Calculated results with some random noise added

* zinc-blende AlAs, Zn_i migration, neutral charge state: approximate HSE Em (3D) 0.86 eV
* anatase TiO2, H_i migration, 1+ charge state: approximate r²SCAN E_mig within the (0 0 1) plane 0.63 eV
* SiC [P63mc], Cl migration by the interstitial mechanism, 4H, charge -1: approximate r²SCAN E_mig within the (0 0 1) plane 1.3 eV
* rutile GeO2, germanium-vacancy-assisted migration of germanium-site niobium, 3- charge state: approximate r²SCAN ΔEm ([0 0 1] direction) 4.19 eV